These calculated values have been blurred a little, so none is exact.

Next is a Ca<sub>Al</sub>-Cl<sub>O</sub> pair in corundum (Al<sub>2</sub>O<sub>3</sub>), where approximate r2SCAN puts the E<sub>bind</sub> for Ca<sub>Al</sub> (q = 0) + Cl<sub>O</sub> (q = +1) → (Ca<sub>Al</sub>-Cl<sub>O</sub>) (q = +1) (positive if bound) at about 0.64 eV.
The table lists the approximate r2SCAN+rVV10 with HSE06 band edges ΔE<sub>v</sub> (GaAs relative to Bi<sub>2</sub>Se<sub>3</sub>) for gallium arsenide (111)B [F-43m] grown on bismuth selenide (0001) [R-3m] as about 1.74 eV.
Based on approximate r2SCAN, the diffusivity activation energy E<sub>A</sub> for Ge migration by the vacancy mechanism in Au (Fm-3m, fcc, on Au's site, paired with a vacancy of Au) is estimated at 0.57 eV.
According to approximate r2SCAN, the energy change on moving the impurity from the interior of GaAs to the interior of AlAs for Te in place of As at the interface of AlAs on GaAs(001) (1.56×10¹⁴ per cm²) equals about 0.09 eV.
Within approximate HSE06, the E<sub>bind</sub> for neutral pair from neutral constituents (positive if bound) for a C<sub>N</sub>-Va<sub>N</sub> pair in β-Si<sub>3</sub>N<sub>4</sub> comes to 1.8 eV.
Method: approximate r2SCAN; property: energy of segregation to the interface from within InP; structure: Sn in place of Ga or In at the interface of In0.5Ga0.5As on InP(001) (0.72×10¹⁴ per cm²); value: -0.18 eV.
Evaluating the ΔE<sub>c</sub> (Zn<sub>0.5625</sub>Cd<sub>0.4375</sub>S<sub>0.75</sub>Te<sub>0.25</sub> relative to Zn<sub>0.875</sub>Mg<sub>0.125</sub>S<sub>0.5625</sub>Te<sub>0.4375</sub>) for the Zn<sub>0.875</sub>Mg<sub>0.125</sub>S<sub>0.5625</sub>Te<sub>0.4375</sub>/Zn<sub>0.5625</sub>Cd<sub>0.4375</sub>S<sub>0.75</sub>Te<sub>0.25</sub> heterojunction, pseudomorphic on GaAs(001) with approximate HSE06 + SOC gives -0.48 eV.
With approximate HSE06, the (+2/+1) level's depth below the conduction band minimum for a Sb<sub>Sn</sub>-Zn<sub>Sn</sub> pair in rutile SnO<sub>2</sub> (P4<sub>2</sub>/mnm, no. 136) is about 2.40 eV.
In approximate r2SCAN, the energy of segregation from the silicon interior to the interface associated with B substituting for Ge or Si at the Si<sub>0.75</sub>Ge<sub>0.25</sub>/Si(001) heterointerface (impurity sheet density 0.84×10¹⁴ cm⁻²) (remark: the alloy is an ordered stand-in) is about -0.1 eV.
